NaCu3Hf2O6 (C2/m, no. 12) by ML-HSE06 → estimated band gap 3.73 eV
Ca3AsP2 (P-62m, no. 189) by ML-HSE06 → estimated band gap 0.77 eV
Bi2H10C13SN2 (C2/c, no. 15) by ML-HSE06 → estimated band gap 2.82 eV
CsKGeS2 (C2/m, no. 12) by ML-HSE06 → estimated band gap 2.48 eV
RuC4O4F6 (P-1, no. 2) by ML-HSE06 → estimated band gap 3.38 eV
Gd4OsBr4 (C2/c, no. 15) by ML-HSE06 → estimated band gap 0.75 eV
Rb3CrNiF9 (C2/c) by ML-HSE06 → estimated band gap 2.94 eV
Ca2CoO4 (I4_1/acd, no. 142) by ML-HSE06 → estimated band gap 1.32 eV
Pb4O2SCl2 (C2/m, no. 12) by ML-HSE06 → estimated band gap 2.27 eV
MgNi2AsSe6 (P1, no. 1) by ML-HSE06 → estimated band gap 0.36 eV
C6H3O2NBr2 (R3, no. 146) by ML-HSE06 → estimated band gap 3.30 eV
Ca5Lu8ZnHg6O20 (Pbam) by ML-HSE06 → estimated band gap 2.30 eV
Ba2CaLa2Mn3O12 (P1, no. 1) by ML-HSE06 → estimated band gap 1.94 eV
Ca2Ru3O8 (P1, no. 1) by ML-HSE06 → estimated band gap 1.56 eV
MgAlSnTe4 (C2, no. 5) by ML-HSE06+D3 → estimated band gap 0.26 eV
Be19SiS19 (P3) by ML-HSE06 → estimated band gap 1.57 eV
BiCoPbO5 (C2/c) by ML-HSE06 → estimated band gap 1.88 eV
FeDyF5 (Immm) by ML-HSE06 (remark: 4f levels left out) → estimated band gap 4.25 eV
Ba2Sr3V3Zn2Cu5S15 (Pnma, no. 62) by ML-DD-r2SCANH with spin-orbit coupling → estimated band gap 1.90 eV
Y4NbB5 (I4, no. 79) by ML-HSE06 → estimated band gap 0.00 eV
Mg2SnCoP4 (Pc, no. 7) by ML-HSE06 → estimated band gap 0.32 eV
MnAsO2At (P2_1/m, no. 11) by ML-HSE06 → estimated band gap 2.62 eV
Ca2N2S (P4_2/mmc, no. 131) by ML-HSE06 → estimated band gap 1.60 eV
La2PbBr2 (R-3m) by ML-HSE06+D3 → estimated band gap 0.52 eV